# Output of a DFT surrogate for real and hypothetical materials (not first-principles results)

Sr₃Si₂P₄ [No. 15], 300 K by ML-r²SCAN+rVV10 -> percentage of the inverse lifetime of heat-carrying phonons due to four-phonon collisions 5.76
ZnNb2S6 [Imm2], at 300 K by ML-r2SCAN -> percentage of the inverse lifetime of heat-carrying phonons due to four-phonon collisions 6.8
NaNb3O8 [Ibam], at 300 K by ML-r2SCAN -> percentage of the inverse lifetime of heat-carrying phonons due to four-phonon collisions 12.5
Tm2MnS4 [Fd-3m], at 300 K by ML-r2SCAN -> percentage of the inverse lifetime of heat-carrying phonons due to four-phonon collisions 7.9
La₂SnO₄(CO₃) [No. 2], 300 K by ML-r2SCAN -> percentage of the inverse lifetime of heat-carrying phonons due to four-phonon collisions 14.1
SrAgScTe₃ [No. 63], 300 K by ML-r²SCAN+rVV10 -> percentage of the inverse lifetime of heat-carrying phonons due to four-phonon collisions 13.5
AgInAl₄Te₈ [No. 5], 300 K by ML-r²SCAN+rVV10 -> percentage of the inverse lifetime of heat-carrying phonons due to four-phonon collisions 12.3
Cs₂Te₂ [No. 55], 300 K by ML-r²SCAN+rVV10 -> percentage of the inverse lifetime of heat-carrying phonons due to four-phonon collisions 11.4
ordered Mg₀.₅Cd₀.₅S [No. 38], 300 K by ML-r²SCAN+rVV10 -> percentage of the inverse lifetime of heat-carrying phonons due to four-phonon collisions 16.3
MgAlSbTe [No. 160], 300 K by ML-r²SCAN+rVV10 -> percentage of the inverse lifetime of heat-carrying phonons due to four-phonon collisions 18.1
KTl₂NbS₄ [No. 1], 300 K by ML-r²SCAN+rVV10 -> percentage of the inverse lifetime of heat-carrying phonons due to four-phonon collisions 24.2
SiB₂ [No. 58], 300 K by ML-r2SCAN -> percentage of the inverse lifetime of heat-carrying phonons due to four-phonon collisions 2.91
CuRhF6 [R-3], at 300 K by ML-r2SCAN -> percentage of the inverse lifetime of heat-carrying phonons due to four-phonon collisions 7.3
beta-LiGaO₂, 300 K by ML-r2SCAN -> percentage of the inverse lifetime of heat-carrying phonons due to four-phonon collisions 4.21
LiSc(IO₃)₄ [No. 2], 300 K by ML-r2SCAN -> percentage of the inverse lifetime of heat-carrying phonons due to four-phonon collisions 11.6
HoSbF₈ [No. 11], 300 K by ML-r2SCAN -> percentage of the inverse lifetime of heat-carrying phonons due to four-phonon collisions 17.6